A fitted model's guesses for materials that may not exist

ML-r2SCAN gives Au₃Mo₁₅CoGa₄VY₂ (space group P1, no. 1) an elastic shear modulus of 76 GPa.
ML-r2SCAN+rVV10 gives Ta3Co2Sn6Te4 (space group P-3m1) an elastic shear modulus of 28.8 GPa.
ML-r2SCAN+U gives Cu₄Ba₂K₅SO₁₀ (space group P4/nmm, no. 129) an elastic shear modulus of 26.5 GPa.
ML-r2SCAN+rVV10 gives Rb2Al(H2V2O7)2·2H2O (space group P-1) an elastic shear modulus of 17.5 GPa.
ML-r2SCAN+rVV10 gives La₄Mg₂Te₄Au₃ (space group P6₃/mmc, no. 194) an elastic shear modulus of 25.4 GPa.
ML-r2SCAN gives Al₄GaNi₃Ba₂ (space group P4̄m2, no. 115) an elastic shear modulus of 21.3 GPa.
ML-r2SCAN predicts that TiSrO₂F (space group Aem2, no. 39) has an elastic shear modulus of 67 GPa.
ML-r2SCAN gives Co₂YP₃ (space group Cmcm, no. 63) an elastic shear modulus of 89 GPa.
ML-r2SCAN gives MnMgCa₅O₆F₆ (space group P1, no. 1) an elastic shear modulus of 41.7 GPa.
ML-r2SCAN+U predicts that Sr2MnAlO6 (space group Fm-3m) has an elastic shear modulus of 113 GPa.
ML-r2SCAN+rVV10 gives KRbNb2O6 (space group P-1) an elastic shear modulus of 24.1 GPa.
ML-r2SCAN+U predicts that KCu₃Ni₃InP₈O₂₈ (space group P2, no. 3) has an elastic shear modulus of 50 GPa.
ML-PBEsol predicts that IrRb₅O₆ (space group C2/m, no. 12) has an elastic shear modulus of 17.6 GPa.
ML-r2SCAN gives MnNbSi₃ (space group I4mm, no. 107) an elastic shear modulus of 126 GPa.
ML-r2SCAN predicts that NiMnGe (space group P6₃/mmc, no. 194) has an elastic shear modulus of 60 GPa.
ML-r2SCAN predicts that Zn9ScZr8N18 (space group C2/m) has an elastic shear modulus of 82 GPa.